Machine-learning estimates, not calculations

| compound | method | remark | separation work [J m⁻²] |
|---|---|---|---|
| CoPt(101) on a BaTe<sub>3</sub>(101) substrate | surrogate r²SCAN+rVV10 | this method failed a lab check: work of separation | 1.68 |
| R-3m NaHF2(01-12) on P42/mnm SnO2(100) | surrogate r²SCAN+rVV10 | - | 1.23 |
| Mo<sub>2</sub>GaC(0001) on a ThIr<sub>5</sub>(0001) substrate | surrogate r²SCAN+rVV10 | - | 6.24 |
| CaZrO<sub>3</sub>(010) on a K<sub>2</sub>MgH<sub>4</sub>(001) substrate | surrogate r²SCAN+rVV10 | - | 1.39 |
| Ca(100) on a TaAs(103) substrate | surrogate r²SCAN+rVV10 | - | 1.85 |
| Pt<sub>2</sub>Si(100) on a Mg<sub>3</sub>NF<sub>3</sub>(100) substrate | surrogate r²SCAN+rVV10 | this method failed a lab check: work of separation | 1.31 |
| Fm-3m Cu(100) on Pnma Ni2Si(001) | surrogate r²SCAN+rVV10 | - | 3.58 |
| MoSi<sub>2</sub>(110) on an YGe(001) substrate | surrogate r²SCAN+rVV10 | - | 2.31 |